Properties predicted by machine learning for real and hypothetical materials.

When rhombohedral CaHSbO$_{3}$ (No. 148) is calculated with ML-DFT (r2SCAN), the vibrational free energy F$_{vib}$ at T = 600 K is -19 meV per atom.

When MnAl2Si2 (I4/mmm) is calculated with ML-DFT (r2SCAN), the vibrational free energy F$_{vib}$ at T = 600 K is -81 meV per atom.

When tetragonal Na$_{3}$CaYTl$_{2}$F$_{14}$ (No. 111) is calculated with ML-DFT (r2SCAN), the vibrational free energy F$_{vib}$ at T = 600 K is -111 meV per atom.

We ran ML-DFT (r2SCAN) on orthorhombic Zn$_{2}$(SeO$_{3}$)F$_{2}$ (No. 62) and found that its vibrational free energy F$_{vib}$ at T = 600 K is -71 meV per atom.

When monoclinic Sr$_{4}$TeSe$_{3}$ (No. 13) is calculated with ML-r2SCAN+rVV10, the vibrational free energy F$_{vib}$ at T = 600 K is -210 meV per atom.

When orthorhombic MnLaGaS$_{4}$ (No. 62) is calculated with ML-DFT (r2SCAN), the vibrational free energy F$_{vib}$ at T = 600 K is -143 meV per atom.

We ran ML-DFT (r2SCAN) on LiLaSe2 (R-3m) and found that its vibrational free energy F$_{vib}$ at T = 600 K is -195 meV per atom.

We ran ML-DFT (r2SCAN) on orthorhombic UTiNb$_{2}$O$_{10}$ (No. 70) and found that its vibrational free energy F$_{vib}$ at T = 600 K is -50 meV per atom.